Compound	Symmetry	Theory	Magnitude of the valence-band spin splitting [meV]
O8Pd3V2	P-1	ML-r²SCAN + spin-orbit coupling	0.0